compound & space group & case & theory & remark & result \\
\hline
cubic PbSe(100)/rhombohedral perovskite PrAlO3(10-11) heterojunction & - & - & ML-r2SCAN+rVV10 with HSE06 band edges & 4f levels left out & valence-band offset (PbSe minus PrAlO3) 3.2 eV \\
Ge(110)–TiS interface & - & - & ML-r2SCAN with HSE06 band edges & this method failed a lab check & electron injection barrier 0.6 eV \\
amorphous Se-Si-Sb (17 at.% Si and 14 at.% Sb, balance Se) & - & - & an ML model of a learned potential & - & mass density 4.0 g cm⁻³ \\
Sc7P3N2 & Cmmm & - & ML-r²SCAN & - & intraband plasma frequency 2.7 eV \\
monoclinic O5 Si1 Sm2 & No. 15 & Sm interstitial, growth conditions most conducive to defect formation & ML-r2SCAN with HSE06 band edges & further charges may be stable & formation energy for E_F in the middle of the band gap 1.4 eV \\
rhombohedral In1 Mg2 O6 Sb1 & No. 146 & - & ML-r²SCAN & - & r2SCAN high-frequency relative permittivity 3.7 \\
hexagonal Mo3 S8 W1 & No. 187 & - & ML-r2SCAN+rVV10 & without LO-TO splitting & highest phonon wavenumber at q = 0 (without LO–TO splitting) 479 cm^-1 \\
monoclinic B1 Ba1 Bi1 Se4 & No. 11 & - & ML-r²SCAN & - & r2SCAN high-frequency relative permittivity 8 \\
rhombohedral BaNiF6(11-20)/rhombohedral Sb2Te3(0001) heterojunction, fit 2 & - & - & ML-r2SCAN+rVV10 with HSE06 band edges & - & valence-band offset (BaNiF6 minus Sb2Te3) -3.7 eV \\
ZrTaMgFe & F-43m & - & ML-r²SCAN & - & intraband plasma frequency 3.3 eV \\
monoclinic Mg1 Pd1 Po1 Sn1 Zr1 & No. 12 & - & ML-r²SCAN & without LO-TO splitting & highest phonon wavenumber at q = 0 (without LO–TO splitting) 243 cm^-1 \\
cubic TiCoSb(110)/trigonal SiO2(01-11) heterojunction & - & - & ML-r2SCAN+rVV10 with HSE06 band edges & - & valence-band offset (TiCoSb minus SiO2) 3.9 eV \\
monoclinic Ga1 O9 P3 & No. 9 & - & ML-PBE0 & - & ion-clamped dielectric constant 2.5 \\
orthorhombic Ba1 O1 S1 Zn1 & No. 63 & 300 K & ML-r²SCAN & - & phonon thermal conductivity of the isotopically pure crystal 2.8 W/m-K \\
monoclinic P3 Sr1 & No. 12 & - & ML-TASK & - & predicted E_gap 0.9 eV \\
LiMg2BSe4 & I-42m & - & ML-r2SCAN and r2SCAN+rVV10 & - & static ε_r 7 \\